Predictions of a model fitted to DFT

ML-HSE06 + SOC run on In0.25Al0.125Ga0.625As/GaAs on GaAs(001) (remark: this method failed a lab check) finished: CBO (second layer relative to the first layer) = 0.11 eV
ML-HSE06 + SOC run on Hg0.5625Cd0.4375S0.75Se0.25/In0.3125Ga0.6875As0.6875Sb0.3125 on GaP(001) (remark: this method failed a lab check) finished: CBO (second layer relative to the first layer) = 0.81 eV